Machine-learning estimates, not calculations

Amm2 BaTiO3(100) on Fm-3m PbSe(100)
functional: surrogate r²SCAN+rVV10
work of separation per unit area: 0.6 J m⁻²

fluorite-type NiSi2(111)–Ta(110) interface
functional: surrogate r²SCAN+rVV10
remark: this method has passed no lab check, and failed one on pairs that react
interface separation energy: 3.8 J m⁻²

Mo2GaC(0001) [P6_3/mmc]/Ti3AlC(111) [Pm-3m] stack
functional: surrogate r²SCAN+rVV10
work of separation per unit area: 6.1 J m⁻²

Zr(10-11) [P6_3/mmc]/Ni(100) [Fm-3m] stack
functional: surrogate r²SCAN+rVV10
work of separation per unit area: 4.7 J m⁻²